Machine-learning estimates, not calculations

HfZrO4 in Pc, complex of Al at a Hf site and a S atom occupying an O site, an ordered alloy | ML-HSE06 | binding energy when E_F lies at the conduction band's bottom: 0.97 eV
bixbyite In2O3, substitutional tungsten on the indium sublattice beside chlorine on the oxygen site | estimated HSE06 (remark: shallow levels aren't counted) | +4/+3 level, VBM-referenced: 2.27 eV